Estimates from a network trained on simulations for possibly hypothetical materials

ML-HSE06+SOC run on In0.3125Ga0.6875As0.75P0.25/In0.375Al0.5Ga0.125As interface on In0.3125Ga0.6875Sb(001) (remark: this method failed a lab check) finished: hole barrier from the first layer into the second = 0.2 eV
ML-HSE06+SOC run on Al0.125Ga0.875As0.9375P0.0625/Al0.8125Ga0.1875As0.5625P0.4375 interface on GaAs(001) (remark: this method failed a lab check) finished: hole barrier from the first layer into the second = 0.5 eV
ML-HSE06+SOC run on CdSe/MgSeTe (56.25% Te) interface on InP(001) (remark: this method failed a lab check) finished: hole barrier from the first layer into the second = -0.1 eV
ML-HSE06+SOC run on Si0.8125Ge0.1875/Si0.71875Ge0.28125 on Al0.5625Ga0.4375As(001) (remark: this method failed a lab check) finished: hole barrier from the first layer into the second = 0.0 eV